Surrogate-model predictions

Formula, Method, Remark, Separation work [J m-2]
fcc Al(110) grown on hexagonal Ru(10-10), ML-predicted r2SCAN+rVV10, -, 4.24
A15 Cr₃Si(110) grown on monoclinic Nb₆C₅(110), ML-predicted r2SCAN+rVV10, -, 5.75
hexagonal TaSi₂(0001) grown on hexagonal YCu₅(0001), ML-predicted r2SCAN+rVV10, -, 4.29
cubic ZrN(100) grown on tetragonal TaAs(103), ML-predicted r2SCAN+rVV10, -, 1.72
Pnma NiGe(001) on Pm-3m SrHg(100), ML-predicted r2SCAN+rVV10, -, 2
cubic HfW₂(100) grown on orthorhombic ScSi(111), ML-predicted r2SCAN+rVV10, -, 4.01
bcc Mo(100) grown on rhombohedral Ba₃Nb₂O₈(01-12), ML-predicted r2SCAN+rVV10, this method failed a lab check: work of separation, 1.05
pyrochlore Bi₂Ir₂O₇(111) grown on cubic Mg₂Sn(111), ML-predicted r2SCAN+rVV10, this method failed a lab check: work of separation, 2